Surrogate-model predictions

compound  theory  remark  work of separation [J/m²]
Ca (111) on Ti-ended tetragonal perovskite-structured PbTiO3 (100)  ML-r2SCAN+rVV10  this method failed a lab check: a work of adhesion's change between two substrates  2.34
Sr2NBr (0001) on AgCuS (001)  ML-r2SCAN+rVV10  -  1.05
Fm-3m Co2FeSi(110) on P6222 NbGe2(10-10)  ML-r2SCAN+rVV10  -  3.65
Cmcm Hf3AlN(010) on Pm-3m ZrRu(110)  ML-r2SCAN+rVV10  -  4.74
HoMg (100) on Fe2B (001)  ML-r2SCAN+rVV10  -  3.98
Nb3B2 (100) on Zr (10-10)  ML-r2SCAN+rVV10  -  4.56
I-42d SiO2(101) on P-3m1 MgBr2(0001)  ML-r2SCAN+rVV10  -  0.6
Os (10-11) on NbIr3 (111)  ML-r2SCAN+rVV10  -  6.24
Ca (100) on Ta (110)  ML-r2SCAN+rVV10  -  1.94
La2O2Te (101) on CuInO2 (01-12)  ML-r2SCAN+rVV10  -  0.77
AlB2-type YSi2 (10-11) on Cr3C (011)  ML-r2SCAN+rVV10  -  3.46
WB2 (0001) on Na3Sb (0001)  ML-r2SCAN+rVV10  this method failed a lab check: work of separation  1.42